ML estimates for known or invented materials (not calculations):

B1 C2 Ge2 Mo9 Si1 [P-4m2] / ML-DFT (r2SCAN) / bulk resistivity at room temperature 47 micro-ohm cm